At the ML-r2SCAN+rVV10 with HSE06 band edges level, monolayer PdSe2 on NiTe2 (remark: this method failed a lab check) shows an electron barrier of 0.92 eV.